A fitted model's guesses.

Task: estimate the ML-r2SCAN+rVV10 result for a-Te-Ge-Sn (25 at.% Ge and 10 at.% Sn, balance Te) (remark: a learned potential made the glass).
Answer: formation energy relative to the pure elements 0.02 eV/atom

Task: estimate the ML-r2SCAN result for amorphous Fe-Ni-B-Al alloy (20 at.% Ni, 16 at.% B and 13 at.% Al, balance Fe) (remark: a learned potential made the glass).
Answer: formation energy relative to the pure elements -0.07 eV/atom

Task: estimate the ML-r2SCAN+rVV10 result for amorphous aluminum strontium tantalum oxide (Al0.64Sr0.18Ta0.18O1.59) (remark: a learned potential made the glass).
Answer: formation energy relative to the pure elements -3.22 eV/atom

Q: What does ML-r2SCAN+rVV10 give for amorphous Nb54Ti26Ba20 oxide (remark: a learned potential made the glass)?
A: The formation energy relative to the pure elements is -3.10 eV/atom.

Q: What does ML-r2SCAN+rVV10 give for amorphous germanium hafnium lanthanum aluminum oxide (Ge0.61Hf0.25La0.11Al0.03O1.93) (remark: a learned potential made the glass)?
A: The formation energy relative to the pure elements is -2.48 eV/atom.

Q: What does ML-r2SCAN+rVV10 give for amorphous B66Ti34 oxide (remark: a learned potential made the glass)?
A: The formation energy relative to the pure elements is -2.78 eV/atom.

Task: estimate the ML-r2SCAN+rVV10 result for amorphous tungsten germanium gallium zirconium oxide (W0.45Ge0.31Ga0.19Zr0.05O2.355) (remark: a learned potential made the glass).
Answer: formation energy relative to the pure elements -2.09 eV/atom

Q: What does ML-r2SCAN+rVV10 give for a-Sn-Ga-Zn-O (cation ratio Sn:Ga:Zn = 76:17:7) (remark: a learned potential made the glass)?
A: The formation energy relative to the pure elements is -1.76 eV/atom.

Task: estimate the ML-r2SCAN+rVV10 result for amorphous Hf77Ge14Y9 oxynitride with 20% N (remark: a learned potential made the glass).
Answer: formation energy relative to the pure elements -3.07 eV/atom

Task: estimate the ML-r2SCAN+rVV10 result for a-Se-S-Ge-In (33 at.% S, 28 at.% Ge and 5 at.% In, balance Se) (remark: a learned potential made the glass).
Answer: formation energy relative to the pure elements -0.26 eV/atom

Q: What does ML-r2SCAN+rVV10 give for a-SiC0.919N0.784 (2.801 g/cc) (remark: a learned potential made the glass)?
A: The formation energy relative to the pure elements is -0.27 eV/atom.

Q: What does ML-r2SCAN+rVV10 give for a-Si32.7Sr6.2O40.3N20.8 (remark: a learned potential made the glass)?
A: The formation energy relative to the pure elements is -2.33 eV/atom.

Task: estimate the ML-r2SCAN+rVV10 result for a-H-As (36 at.% As, balance H, 1.983 g/cc) (remark: a learned potential made the glass).
Answer: formation energy relative to the pure elements 0.15 eV/atom

Q: What does ML-r2SCAN+rVV10 give for amorphous lead aluminum lanthanum tungsten oxide (Pb0.59Al0.22La0.1W0.09O1.34) (remark: a learned potential made the glass)?
A: The formation energy relative to the pure elements is -2.11 eV/atom.

Q: What does ML-r2SCAN+rVV10 give for a-Se-Ga-As (25 at.% Ga and 23 at.% As, balance Se) (remark: a learned potential made the glass)?
A: The formation energy relative to the pure elements is -0.35 eV/atom.

Task: estimate the ML-r2SCAN+rVV10 result for a-Se-Te-Ti (38 at.% Te and 11 at.% Ti, balance Se) (remark: a learned potential made the glass).
Answer: formation energy relative to the pure elements -0.17 eV/atom